Machine-learning estimates (not first-principles results).

Formula & Theory & Remark & Threshold shift [V] \\
\hline
amorphous SiO2/HfO2 with an oxide layer of 75% Dy and 25% Pr & ML-DFT-r2SCAN & a learned potential made the glass; this method failed a lab check; the HfO2 is largely crystalline & -0.45 \\
a-SiO$_2$/a-HfO$_2$ heterostructure with a ternary oxide interlayer of 75 cation% V and 25 cation% Tc & ML-DFT-r2SCAN & a learned potential made the glass; this method failed a lab check; the HfO2 is largely crystalline & -0.23 \\
amorphous SiO2/HfO2 with an oxide layer of 75% Ga and 25% In & ML-DFT-r2SCAN & a learned potential made the glass; this method failed a lab check; the HfO2 is largely crystalline & 0.05 \\
amorphous SiO2/HfO2 with an oxide layer of 75% W and 25% U & ML-DFT-r2SCAN & a learned potential made the glass; this method failed a lab check; the HfO2 is largely crystalline & -0.23 \\
amorphous SiO2/HfO2 with an oxide layer of 75% Dy and 25% Eu & ML-DFT-r2SCAN & a learned potential made the glass; this method failed a lab check; the HfO2 is largely crystalline & -0.41 \\
a-SiO$_2$/a-HfO$_2$ heterostructure with a ternary oxide interlayer of 75 cation% Pa and 25 cation% Ga & ML-DFT-r2SCAN & a learned potential made the glass; this method failed a lab check; the HfO2 is largely crystalline & -0.13 \\
a-SiO$_2$/a-HfO$_2$ heterostructure with a ternary oxide interlayer of 75 cation% V and 25 cation% Th & ML-DFT-r2SCAN & a learned potential made the glass; this method failed a lab check; the HfO2 is largely crystalline & -0.24 \\
a-SiO$_2$/a-HfO$_2$ heterostructure with a ternary oxide interlayer of 75 cation% C and 25 cation% Ge & ML-DFT-r2SCAN & a learned potential made the glass; this method failed a lab check; the HfO2 is largely crystalline & -0.47 \\
a-SiO$_2$/a-HfO$_2$ heterostructure with a ternary oxide interlayer of 75 cation% Tb and 25 cation% Eu & ML-DFT-r2SCAN & a learned potential made the glass; this method failed a lab check; the HfO2 is largely crystalline & -0.42 \\
amorphous SiO2/HfO2 with an oxide layer of 75% Tl and 25% Ce & ML-DFT-r2SCAN & a learned potential made the glass; this method failed a lab check; the HfO2 is largely crystalline & -0.86 \\
amorphous SiO2/HfO2 with an oxide layer of Po, at 3.6×10¹⁴ cations/cm² & ML-DFT-r2SCAN & a learned potential made the glass; this method failed a lab check; the HfO2 is largely crystalline & -0.84 \\
amorphous SiO2/HfO2 with an oxide layer of 75% Ag and 25% Mo & ML-DFT-r2SCAN & a learned potential made the glass; this method failed a lab check; the HfO2 is largely crystalline & -0.86 \\
a-SiO$_2$/a-HfO$_2$ heterostructure with a ternary oxide interlayer of 75 cation% Dy and 25 cation% Y & ML-DFT-r2SCAN & a learned potential made the glass; this method failed a lab check; the HfO2 is largely crystalline & -0.39 \\
a-SiO$_2$/a-HfO$_2$ heterostructure with a ternary oxide interlayer of 75 cation% P and 25 cation% Ho & ML-DFT-r2SCAN & a learned potential made the glass; this method failed a lab check; the HfO2 is largely crystalline & -0.40 \\
a-SiO$_2$/a-HfO$_2$ heterostructure with a ternary oxide interlayer of 75 cation% Mo and 25 cation% Ta & ML-DFT-r2SCAN & a learned potential made the glass; this method failed a lab check; the HfO2 is largely crystalline & -0.27 \\
a-SiO$_2$/a-HfO$_2$ heterostructure with a ternary oxide interlayer of 50 cation% Dy and 50 cation% Zr & ML-DFT-r2SCAN & a learned potential made the glass; this method failed a lab check; the HfO2 is largely crystalline & -0.23 \\
amorphous SiO$_2$/HfO$_2$ with a mixed-oxide dipole layer (50% La, 50% Na, 10.9×10¹⁴ cations/cm²) & ML-DFT-r2SCAN & a learned potential made the glass; this method failed a lab check; the HfO2 is largely crystalline & -1.20 \\
a-SiO$_2$/a-HfO$_2$ heterostructure with a ternary oxide interlayer of 75 cation% Bi and 25 cation% Sn & ML-DFT-r2SCAN & a learned potential made the glass; this method failed a lab check; the HfO2 is largely crystalline & -0.54 \\
a-SiO$_2$/a-HfO$_2$ heterostructure with a ternary oxide interlayer of 50 cation% In and 50 cation% W & ML-DFT-r2SCAN & a learned potential made the glass; this method failed a lab check; the HfO2 is largely crystalline & -0.20 \\
a-SiO$_2$/a-HfO$_2$ heterostructure with a ternary oxide interlayer of 75 cation% Li and 25 cation% Zr & ML-DFT-r2SCAN & a learned potential made the glass; this method failed a lab check; the HfO2 is largely crystalline & -0.74 \\
a-SiO$_2$/a-HfO$_2$ heterostructure with a ternary oxide interlayer of 75 cation% Yb and 25 cation% Pb & ML-DFT-r2SCAN & a learned potential made the glass; this method failed a lab check; the HfO2 is largely crystalline & -0.45 \\
a-SiO$_2$/a-HfO$_2$ heterostructure with a ternary oxide interlayer of 75 cation% Ta and 25 cation% Sn & ML-DFT-r2SCAN & a learned potential made the glass; this method failed a lab check; the HfO2 is largely crystalline & -0.22 \\
amorphous SiO2/HfO2 with an oxide layer of 75% B and 25% C & ML-DFT-r2SCAN & a learned potential made the glass; this method failed a lab check; the HfO2 is largely crystalline & -0.28 \\
a-SiO$_2$/a-HfO$_2$ heterostructure with a ternary oxide interlayer of 75 cation% Cs and 25 cation% Dy & ML-DFT-r2SCAN & a learned potential made the glass; this method failed a lab check; the HfO2 is largely crystalline & -1.77 \\
a-SiO$_2$/a-HfO$_2$ heterostructure with a ternary oxide interlayer of 50 cation% Ga and 50 cation% Pr & ML-DFT-r2SCAN & a learned potential made the glass; this method failed a lab check; the HfO2 is largely crystalline & -0.33 \\
a-SiO$_2$/a-HfO$_2$ heterostructure with a ternary oxide interlayer of 75 cation% Sn and 25 cation% Pr & ML-DFT-r2SCAN & a learned potential made the glass; this method failed a lab check; the HfO2 is largely crystalline & -0.18 \\
a-SiO$_2$/a-HfO$_2$ heterostructure with a ternary oxide interlayer of 50 cation% B and 50 cation% Ti & ML-DFT-r2SCAN & a learned potential made the glass; this method failed a lab check; the HfO2 is largely crystalline & -0.11 \\
a-SiO$_2$/a-HfO$_2$ heterostructure with a ternary oxide interlayer of 75 cation% Ga and 25 cation% Ce & ML-DFT-r2SCAN & a learned potential made the glass; this method failed a lab check; the HfO2 is largely crystalline & -0.11 \\
a-SiO$_2$/a-HfO$_2$ heterostructure with a ternary oxide interlayer of 75 cation% Nd and 25 cation% Sc & ML-DFT-r2SCAN & a learned potential made the glass; this method failed a lab check; the HfO2 is largely crystalline & -0.49 \\
amorphous SiO2/HfO2 with an oxide layer of 50% V and 50% Nb & ML-DFT-r2SCAN & a learned potential made the glass; this method failed a lab check; the HfO2 is largely crystalline & -0.27 \\
a-SiO$_2$/a-HfO$_2$ heterostructure with a ternary oxide interlayer of 75 cation% Ho and 25 cation% Ag & ML-DFT-r2SCAN & a learned potential made the glass; this method failed a lab check; the HfO2 is largely crystalline & -0.66 \\